Machine-learned estimates follow: all values approximate what the named method would give, and none is a calculation or measurement. Some random noise has been added.

Going by estimated r2SCAN+rVV10, the relaxed separation work for Sb(0001) bonded to TiSi2(001) (C54 structure) with 1.78 ML of S in between (remark: this method has passed no lab check, and failed one on pairs that react) should be 0.3 J/m2.
Turning to Ag(001) bonded to fluorite-type CdF2(111) with 1.1e15 N atoms per square centimetre in between (remark: not checked against measurements), the estimated r2SCAN relaxed work of separation amounts to 0.1 J/m2.
Question: For an interface holding 6.3e14 Cl atoms per square centimetre between Co(0001) and corundum-type In2O3(01-12) (remark: not checked against measurements), what is the relaxed separation energy per unit area in estimated r2SCAN? Answer: 0.1 J/m².
The short answer is that the estimated r2SCAN work of separation after relaxation for the Rh(001)/B-ended NbB2(0001) (aluminium diboride structure) stack with an amount of H equivalent to 0.81 ML between the layers (remark: not checked against measurements) is about 2.89 J/m².
For the Cu(111)/HfN(001) (rock salt structure) stack with 7.8 atoms/nm² of B between the layers (remark: not checked against measurements), estimated r2SCAN gives the interfacial work of separation (both surfaces relaxed, impurity retained by the one that binds it more strongly) as 2.9 J/m2.
In estimated r2SCAN+rVV10, the relaxed adhesion energy (work per area to split the interface, minimized over which surface keeps the impurity) associated with the interface between Pd(111) and Y2SiO5(001) (X2 oxyorthosilicate structure) containing 12.4 S atoms per square nanometre (remark: this method failed a lab check: a work of adhesion's change between two substrates) is 0.7 J/m2.
The entry for NiSi(111) (MnP structure) covered first with 4.4 atoms of O per square nanometre and then with Bi(0001) (remark: this method has passed no lab check, and failed one on pairs that react) records the estimated r2SCAN+rVV10 work of separation after relaxation as about 0.45 J/m².
Note on rock salt-type SrO(001) coated with Au(111), with a sheet density of 7.6e14 Cr atoms per cm² at the boundary (remark: not checked against measurements): work of adhesion (energy per area to part the interface into relaxed surfaces, leaving the impurity where the energy is lower) with estimated r2SCAN is 1.02 J/m2.
The estimated r2SCAN+rVV10 data give the relaxed work of separation (impurity left on the energetically preferred surface) for the Pt(111)/corundum-type Al2O3(0001) stack with 1.3e15 atoms/cm² of S between the layers (remark: this method failed a lab check: a work of adhesion's change between two substrates) as about 0.4 J/m².
Within estimated r2SCAN, the interfacial work of separation (both surfaces relaxed, impurity retained by the one that binds it more strongly) for YAlO3(100) (orthorhombic perovskite structure) coated with Ta(110), with 5.3 atoms of Cl per square nanometre at the boundary (remark: not checked against measurements) comes to 0.1 J/m2.
Next is Cr(110) deposited over S at 0.39 monolayer coverage on Ni2Si(100) (Co2Si structure) (remark: not checked against measurements), where estimated r2SCAN puts the relaxed separation work (lower of the values for leaving the impurity on the film or on the substrate) at about 0.80 J/m².
In estimated r2SCAN+rVV10, the separation energy per unit area (after relaxation, impurity kept on the side that minimizes the energy) associated with Cd(0001)/lithium niobate-type LiNbO3(11-20) with B impurities at 4.9e14 cm⁻² between film and substrate (remark: this method failed a lab check: a work of adhesion's change between two substrates) is 0.5 J/m2.
The value we adopt for the estimated r2SCAN+rVV10 relaxed film-substrate work of separation of the Sn(100)/α-cristobalite-type SiO2(111) stack with Zr at a dose of 1.2e15 cm^-2 between the layers (remark: this method failed a lab check: a work of adhesion's change between two substrates) is 1.9 J/m2.
Checked the estimated r2SCAN+rVV10 film-substrate work of separation (including relaxation, with the impurity remaining on the surface where it is more stable) for an interface holding a sheet density of 7.7e14 N atoms per cm² between Ru(0001) and B-ended aluminium diboride-type ZrB2(0001) (remark: this method has passed no lab check, and failed one on pairs that react) and got about 3.17 J/m².
In this work, the work of adhesion (energy per area to part the interface into relaxed surfaces, leaving the impurity where the energy is lower) for Rh(111) bonded to TiO2(101) (rutile structure) with 1/4 ML of B in between (remark: this method failed a lab check: a work of adhesion's change between two substrates) at the estimated r2SCAN+rVV10 level is 1.9 J/m2.
We report the estimated r2SCAN+rVV10 interfacial work of separation for Ni(111)/ZrO2(111) (baddeleyite structure) with a sheet density of 1.2e15 C atoms per cm² between film and substrate (remark: this method failed a lab check: a work of adhesion's change between two substrates) as 0.6 J/m2.
We report the estimated r2SCAN+rVV10 film-substrate work of separation (including relaxation, with the impurity remaining on the surface where it is more stable) for Ga(010) on fluorite-type ThO2(110) with a sheet density of 1.1e15 H atoms per cm² between them (remark: this method failed a lab check: a work of adhesion's change between two substrates) as about 1.03 J/m2.
[estimated r2SCAN] The relaxed interfacial work of separation for a film of Rh(001) on scheelite-type BaWO4(001) with N at an areal density of 3.2 nm^-2 at the interface (remark: not checked against measurements) is 0.3 J/m².
